Surrogate-model predictions

- o-hafnium oxide (Pca2<sub>1</sub>), Cu–Ta defect pair (CuHf–TaHf): ML-estimated HSE06 (remark: shallow levels aren't counted) charge-state transition level (−6/−4) referenced to the VBM 5.68 eV
- SiC (P63mc), Na migration by the vacancy mechanism, 4H, on Si's site, paired with a vacancy of Si, charge +1: ML-predicted r2SCAN migration barrier 4.98 eV
- corundum (alumina), Si–Be defect pair (Si<sub>Al</sub>–Be<sub>i</sub>): estimated HSE06 association energy (neutral pair from neutral constituents, energy released on pairing) 1.91 eV